Approximate values from a learned model (not first-principles results).

We ran an ML model of the study of a defect (r2SCAN+rVV10, against HSE06's band edges) on the point defect Au_{i} in LiCuMg11Zn15Te27 in R3m (remark: further charges may be stable) and found that its energy of formation of the defect with the Fermi energy at the gap centre, in the growth limit that favours it is 1.34 eV.
When the point defect Mg_{Cu} in Cu2HgGeSeS3 in Cm (in the growth that favours it most) is calculated with ML-r2SCAN with HSE06 band edges (remark: further charges may be stable), the defect formation enthalpy with the Fermi energy at midgap is 0.43 eV.
We ran an ML model of the study of a defect (r2SCAN+rVV10, against HSE06's band edges) on Ni on Al's site in Al2SbP in I-42d (remark: further charges may be stable) and found that its energy of formation of the defect with the Fermi energy at the gap centre, in the growth limit that favours it is 2.41 eV.
We ran an ML model of the study of a defect (r2SCAN, against HSE06's band edges) on interstitial Mg in AgPS in Pnma (remark: further charges may be stable) and found that its energy of formation of the defect with the Fermi energy at the gap centre, in the growth limit that favours it is 3.05 eV.